Surrogate-model predictions

{"formula": "bixbyite Sc2O3", "case": "Y_Sc-V_Sc pair carrying total charge -3", "xc": "estimated HSE06", "migration energy [eV]": 2.72}
{"formula": "zinc-blende GaAs", "case": "B on Ga's site next to Na on Ga's site", "xc": "ML-estimated HSE06", "binding energy (positive if they attract) (Fermi level at the conduction band's bottom) [eV]": 0.21}
{"formula": "bixbyite In2O3", "case": "single F interstitial and the Ni interstitial side by side", "xc": "ML-predicted HSE06", "binding energy (positive if they attract) (F_i(-1) + Ni_i(+2) → F_i–Ni_i(+1)) [eV]": 0.99}
{"formula": "sapphire (Al2O3)", "case": "nearest-neighbour configuration of Li substituting for Al and In occupying one Al site", "xc": "estimated HSE06", "complex binding energy with E_F at mid-gap [eV]": 0.13}
{"formula": "4H-SiC", "case": "Ru at a site normally held by C and S on the C sublattice on neighbouring sites", "xc": "ML-predicted HSE06", "remark": "shallow levels aren't counted", "+5/+4 ionization level above the VBM [eV]": 0.18}
{"formula": "silicon", "case": "Pd substituting for Si immediately neighbouring interstitial N", "xc": "estimated HSE06", "neutral-state association energy [eV]": 1.4}
{"formula": "CaF2", "sg": "Fm-3m", "case": "Cr_i [+2], fluorite-type", "xc": "ML-estimated r2SCAN", "rate-limiting migration barrier [eV]": 1.85}
{"formula": "monoclinic ZrO2", "case": "1NN complex of substitutional Na on the Zr site with Ca at a site normally held by Zr", "xc": "ML-HSE06", "remark": "shallow levels aren't counted", "energy of the -3/-5 transition above the valence band top [eV]": 2.35}
{"formula": "polar orthorhombic HfO2", "sg": "Pca21", "case": "Ag on Hf's site next to interstitial Na", "xc": "ML-predicted HSE06", "remark": "shallow levels aren't counted", "charge transition level (+1/0) below the conduction band minimum [eV]": 5.43}
{"formula": "β-Si3N4", "case": "Sc occupying one Si site adjacent to O on the N sublattice", "xc": "ML-estimated HSE06", "remark": "shallow levels aren't counted", "ε(0/-2) above the valence band maximum [eV]": 4.72}
{"formula": "rutile GeO2", "case": "single Zr atom replacing Ge and substitutional Be on the Ge site on neighbouring sites", "xc": "estimated HSE06", "binding energy evaluated at mid-gap [eV]": 0.29}
{"formula": "litharge-type SnO", "case": "Si at a site normally held by Sn immediately neighbouring one N atom in an interstitial position", "xc": "estimated HSE06", "remark": "shallow levels aren't counted", "ε(+1/-1) above the valence band maximum [eV]": 0.47}